Predictions of a model fitted to DFT for real and hypothetical materials (not calculations).

1. Zr5C4N in Immm, orthorhombic, point defect V(Zr)×, zirconium-rich environment: ML-r2SCAN formation energy E_f 7.3 eV
2. AgCuZnSiS4 in I-4, tetragonal: ML-r2SCAN+rVV10 G 28 GPa
3. SbOF3 in Immm, orthorhombic: ML-r2SCAN high-frequency dielectric constant 2.4
4. rock salt-structured strontium oxide (110) covered by scandium trialuminide (111): ML-r2SCAN+rVV10 (remark: this method failed a lab check) work of interfacial separation per unit area 1.5 J/m^2
5. Al0.375Ga0.625As0.875Sb0.125/In0.1875Al0.8125As0.75Sb0.25 on GaAs(001): ML-HSE06 with spin–orbit coupling (remark: this method failed a lab check) E_v(Al0.375Ga0.625As0.875Sb0.125) - E_v(In0.1875Al0.8125As0.75Sb0.25) 0.0 eV
6. Fm-3m TiN(100) on C2/c Ba2ZnO3(001): ML-r2SCAN+rVV10 with HSE06 band edges (remark: this method failed a lab check) Schottky barrier Φ_n 0.6 eV
7. C10H16N4O5 (100) in C2/c, monoclinic, from the bulk band edges: ML-r2SCAN ionization energy 5.4 eV
8. La2In in P63/mmc, (10-12) surface: ML-PBEsol γ_surf 0.9 J/m^2
9. Ba9CaP3N2 in P42/mmc: ML-r2SCAN+rVV10 (remark: without LO-TO splitting) highest optical phonon frequency at Γ 355 1/cm
10. La6Ni13Zn4 in Im-3m, neutral Zn vacancy, Zn-rich: ML-r2SCAN formation energy E_f 1.5 eV
11. orthorhombic antimony trisulfide (100)/tetragonal zirconia(101) interface: ML-r2SCAN+rVV10 (remark: this method failed a lab check) interface separation energy 0.5 J/m^2
12. orthorhombic TcP3(100) covered by cubic iron(110): ML-r2SCAN+rVV10 with HSE06 band edges (remark: this method failed a lab check) Schottky barrier Φ_n 0.2 eV
13. crystalline Ir3W on amorphous HfO2 with 2 O/nm² between them: ML-r2SCAN (remark: a learned potential made the glass) work of adhesion W_ad for rigid separation 2.4 J/m^2
14. cubic aluminum phosphide (110)/spinel magnesium scandium sulfide (110) interface, coincidence cell 2: ML-r2SCAN+rVV10 (remark: this method failed a lab check) interface separation energy 0.8 J/m^2
15. SmBi2O4Br in Cm, monoclinic, T = 300 K: ML-r2SCAN lattice contribution to thermal conductivity in the isotopically pure limit 4 W/m-K
16. Hf4Cr2Si5C2 in C2, monoclinic: ML-PBEsol compression modulus 186 GPa
17. Fe6Co3Sn7Ge2 (0001) in P6mm, hexagonal: ML-RPBE DFT-RPBE adsorption energy E_ads of H -0.6 eV
18. NaTa0.5Sb0.5O3/SrHf0.25Sn0.75O3 on GdScO3(001): an ML model of a dielectric-dependent hybrid with spin–orbit coupling (remark: this method failed a lab check) E_c(SrHf0.25Sn0.75O3) - E_c(NaTa0.5Sb0.5O3) 0.5 eV
19. P21 HfZrO4(001) [ferroelectric hafnia (100)] on R-3m CdCN2(11-20): ML-r2SCAN+rVV10 with HSE06 band edges E_v(HfZrO4) - E_v(CdCN2) -1.9 eV
20. Ba7I2F12 in P-6, hexagonal: ML-r2SCAN effective mass of electrons 0.7 m_e
21. AgMg2InS4 in I-42m, tetragonal, point defect Ag(Mg): ML-r2SCAN with HSE06 band edges (remark: further charges may be stable) (1+/0) defect level above the top of the valence band 0.4 eV
22. junction between strontium titanate and AgTa0.5Sb0.5O3, (001) orientation, at the in-plane lattice constant of SrTiO3: an ML model of a dielectric-dependent hybrid with spin–orbit coupling (remark: this method failed a lab check) E_v(SrTiO3) - E_v(AgTa0.5Sb0.5O3) 0.0 eV
23. junction between GaAs0.0625P0.375Sb0.5625 and Zn0.0625Mg0.9375Se, (001) orientation, at the in-plane lattice constant of InAs0.5P0.5: ML-HSE06 with spin–orbit coupling (remark: this method failed a lab check) E_c(Zn0.0625Mg0.9375Se) - E_c(GaAs0.0625P0.375Sb0.5625) 0.4 eV
24. half-Heusler niobium iron antimonide (110) covered by orthorhombic scandium monosilicide (010): ML-r2SCAN+rVV10 with HSE06 band edges (remark: this method failed a lab check) Schottky barrier Φ_n 0.7 eV